Predictions of a model fitted to DFT for materials that may not exist (not calculations):

- NaVTe2 (space group P-3m1), (20-21) surface: ML-r2SCAN specific surface energy 0.4 J/m²
- Sr3Mn2RhO9 (space group P-3m1): ML-HSE06 estimated VBM–CBM gap 0.0 eV